{"compound": "rhombohedral YRe₂GaAu₄", "space_group": "R-3m", "method": "ML-r2SCAN", "spectral position of the reflectivity minimum [nm]": 507}
{"compound": "rhombohedral SrPtAl₄Ge₂", "space_group": "R-3m", "method": "ML-r2SCAN", "spectral position of the reflectivity minimum [nm]": 549}
{"compound": "tetragonal BaNiMnSi₂", "space_group": "P4/nmm", "method": "ML-r2SCAN", "spectral position of the reflectivity minimum [nm]": 473}
{"compound": "HfNPo", "space_group": "Pmmn", "method": "ML-r2SCAN+rVV10", "spectral position of the reflectivity minimum [nm]": 487}
{"compound": "hexagonal Al₂Ga₁₄Cu₇NiAg₈", "space_group": "P-62m", "method": "ML-r2SCAN", "spectral position of the reflectivity minimum [nm]": 537}
{"compound": "monoclinic Ca₂YHfAs₄", "space_group": "P2/m", "method": "ML-r2SCAN", "spectral position of the reflectivity minimum [nm]": 410}
{"compound": "trigonal Y₉MnZn₉Pd₂", "space_group": "P-3m1", "method": "ML-r2SCAN", "spectral position of the reflectivity minimum [nm]": 501}
{"compound": "hexagonal Sb₂Ni₂Te", "space_group": "P-6m2", "method": "ML-r2SCAN", "spectral position of the reflectivity minimum [nm]": 473}